Surrogate-model predictions

crystal & method & remark & result \\
\hline
F$\bar{4}$3m NiMnSb(110)/I4/mmm Pt$_{2}$Si(100) interface & ML-predicted r2SCAN+rVV10 & - & ideal work of separation (W$_{sep}$) 2.5 J m⁻² \\
P4/mmm CuAu(001)/Pbam PbZrO$_{3}$(001) interface & ML-predicted r2SCAN+rVV10 & this method failed a lab check: work of separation & ideal work of separation (W$_{sep}$) 1.8 J m⁻² \\
Pm$\bar{3}$m SrMg(110)/P6$_{3}$/m Nb$_{3}$Se$_{4}$(10$\bar{1}$0) interface & ML-predicted r2SCAN+rVV10 & - & ideal work of separation (W$_{sep}$) 1.4 J m⁻² \\
Fm$\bar{3}$m PaN(100)/Fm$\bar{3}$m RbCl(100) interface & ML-predicted r2SCAN+rVV10 & this method failed a lab check: work of separation & ideal work of separation (W$_{sep}$) 0.4 J m⁻² \\
Pmmn Cu$_{3}$Sn(001)/Im$\bar{3}$m Fe(100) interface & ML-predicted r2SCAN+rVV10 & - & ideal work of separation (W$_{sep}$) 2.9 J m⁻² \\
P63/mmc AuSn(0001) on P-3m1 CaI2(0001) & ML-predicted r2SCAN+rVV10 & this method failed a lab check: work of separation & ideal work of separation (W$_{sep}$) 0.3 J m⁻² \\
I4/mcm W5Si3(100) on P6/mmm NbAu2(10-11) & ML-predicted r2SCAN+rVV10 & - & ideal work of separation (W$_{sep}$) 3 J m⁻² \\
CuPd(110) on top of C-terminated antiperovskite-type Ti$_{3}$AlC(001) & ML-predicted r2SCAN+rVV10 & this method has passed no lab check, and failed one on pairs that react & separation work 3.4 J m⁻² \\
P6$_{3}$/mmc Zr$_{3}$Al$_{3}$C$_{5}$(0001)/P6$_{3}$/mmc V$_{2}$AlC(0001) interface & ML-predicted r2SCAN+rVV10 & - & ideal work of separation (W$_{sep}$) 3.3 J m⁻² \\
P4/mmm TiAlN2(001) [rock salt (100)] on I4/mcm TlInSe2(211) & ML-predicted r2SCAN+rVV10 & this method failed a lab check: work of separation & ideal work of separation (W$_{sep}$) 1 J m⁻² \\
P6$_{3}$/mmc Nb$_{2}$AlC(0001)/P6/mmm ScB$_{2}$(10$\bar{1}$1) interface & ML-predicted r2SCAN+rVV10 & - & ideal work of separation (W$_{sep}$) 4.1 J m⁻² \\
Ag(001) on top of Si-terminated FeSi-type CoSi(111) & ML-predicted r2SCAN+rVV10 & this method has passed no lab check, and failed one on pairs that react & separation work 2.4 J m⁻² \\
Pa$\bar{3}$ FeS$_{2}$(100)/P6$_{3}$mc MgTe(11$\bar{2}$0) interface & ML-predicted r2SCAN+rVV10 & - & ideal work of separation (W$_{sep}$) 0.6 J m⁻² \\
Sc(0001) on V-ended V3Si(111) (A15 structure) & ML-predicted r2SCAN+rVV10 & this method has passed no lab check, and failed one on pairs that react & separation work 3.6 J m⁻² \\
Fm-3m KI(110) on I4/mmm Sr4As2O(001) & ML-predicted r2SCAN+rVV10 & - & ideal work of separation (W$_{sep}$) 0.3 J m⁻² \\
Pnnm Zr$_{2}$Se(110)/Im$\bar{3}$m Li(100) interface & ML-predicted r2SCAN+rVV10 & - & ideal work of separation (W$_{sep}$) 1.5 J m⁻² \\